These calculated values have been blurred a little, so none is exact.

System: Mo0.5W0.5Te2 on MoSTe; functional: approximate r2SCAN+rVV10 with HSE06 band edges; ΔE_c (Mo0.5W0.5Te2 relative to MoSTe): about -0.59 eV.
The ΔE_c (InSe relative to WTeS) that approximate r2SCAN+rVV10 with HSE06 band edges assigns to InSe on WTeS is 0.6 eV.
Note on a bilayer with SnSe2 on top of PtTeS: ΔE_c (SnSe2 relative to PtTeS) with approximate r2SCAN+rVV10 with HSE06 band edges is about -0.4 eV.
For reference, the approximate r2SCAN+rVV10 with HSE06 band edges ΔE_c (PtSeTe relative to Mo0.5W0.5S2) for a bilayer with PtSeTe on top of MoxW1−xS2 (x = 0.5) is -0.13 eV.
The approximate r2SCAN+rVV10 with HSE06 band edges prediction for the ΔE_c (ZrNCl relative to GeSe) of ZrNCl on GeSe (remark: unreliable, as it has next to no gap) is -1.36 eV.
The approximate r2SCAN+rVV10 with HSE06 band edges result for the ΔE_c (PbBi2Te4 relative to GaTe) of PbBi2Te4 on GaTe is about -1.1 eV.
The approximate r2SCAN+rVV10 with HSE06 band edges number for the ΔE_c (MoSeS relative to PtSe2) of MoSeS on PtSe2 is -0.58 eV.
As for a bilayer with HfS2 on top of TiNBr, the ΔE_c (HfS2 relative to TiNBr) with approximate r2SCAN+rVV10 with HSE06 band edges comes out at about 1.0 eV.
The entry for BN on HfS3 records the approximate r2SCAN+rVV10 with HSE06 band edges ΔE_c (BN relative to HfS3) as about 3.10 eV.
We report the approximate r2SCAN+rVV10 with HSE06 band edges ΔE_c (ZrSe2 relative to PtS2) for a bilayer with ZrSe2 on top of PtS2 as -0.9 eV.
Based on approximate r2SCAN+rVV10 with HSE06 band edges, the ΔE_c (HfS2 relative to SnSe) for a bilayer with HfS2 on top of SnSe (remark: unreliable, as it has next to no gap) is estimated at -1.27 eV.
Approximate r2SCAN+rVV10 with HSE06 band edges | a bilayer with CaI2 on top of WSi2N4 | ΔE_c (CaI2 relative to WSi2N4) | 0.74 eV
[approximate r2SCAN+rVV10 with HSE06 band edges] The ΔE_c (ZrNBr relative to HfS3) for a bilayer with ZrNBr on top of HfS3 is about 0.06 eV.
The approximate r2SCAN+rVV10 with HSE06 band edges result for the ΔE_c (GaTe relative to BiTeI) of a bilayer with GaTe on top of BiTeI is 1.38 eV.
At the approximate r2SCAN+rVV10 with HSE06 band edges level, the ΔE_c (MoSi2N4 relative to PtSe2) for MoSi2N4 on PtSe2 is about 0.7 eV.
Based on approximate r2SCAN+rVV10 with HSE06 band edges, the ΔE_c (ZrSeS relative to HfS2) for ZrSeS on HfS2 is estimated at 0.3 eV.
